Estimates, from a fitted model

# ML-estimated coefficient of linear thermal expansion [ppm/K]; ML-estimated indentation hardness [GPa]; ML-estimated melting temperature [K]; ML-estimated bulk modulus [GPa]
HgPdF6: 20.2 2.24 705 32.4
CaVNO2: 11.4 6.4 1548 84
CrAlO3: 7.0 21.7 2409 238
Sr0.63Al0.37B2: 8.9 16.8 2245 122
RbMg4N3 (P4/mmm): 14.4 6.6 1474 73
YbC10: 6.5 25.8 2176 155
AgTiPO5: 7.8 5.6 1245 98
InAsH5NO5 (P43212, No. 96): 20.4 1.54 697 36.3
Ir0.9Sn0.1O2: 4.7 16.8 1752 291
BaGa2SiSe6 (R3, No. 146): 11.2 4.20 1229 39.1
YbZn20Co2: 18.9 4.59 1003 94
Y2.95Sr0.05GaO6 (Cmc21, No. 36): 10.4 9.6 2270 152
Mg2SiSe4: 12.7 2.79 1329 51
TiHfInRh: 11.0 5.3 1712 140
CoGe2HO6 (P-1): 9.7 7.7 1222 84
Sc3AlO6 (Cmc21, No. 36): 8.8 13.2 2387 184
Dy2MnOs5B2: 7.2 12.4 2160 243
Hf3GeC2 (P63/mmc, No. 194): 7.4 4.66 2921 201
arsenic pentachloride (AsCl5): 32.3 0.64 248 7.6
CsGaSiO4: 11.9 6.0 1458 46.7
SrEr2Te4: 12.9 1.86 1696 42.7
Zr0.74Sc0.26O1.9091: 7.7 11.4 2488 180
Gd3Al6Tc: 12.2 5.2 1650 84
cobalt monochloride (CoCl): 22.9 1.33 866 30.2
Eu5Zn3: 25.0 0.87 829 21.8
Tb0.05Tm0.95 (P63/mmc, No. 194): 12.1 0.60 1702 45.9
Bi0.1Yb1.9O3: 8.6 9.4 2505 147
Gd2Ge3Pt3: 11.8 4.71 1719 139
strontium nitride (Sr3N2): 15.6 3.45 1527 61
Ti3Ge: 10.9 9.0 1851 119
F: 44.1 0.52 78.0 4.01
Zr2Ti2C3: 7.1 13.5 2788 184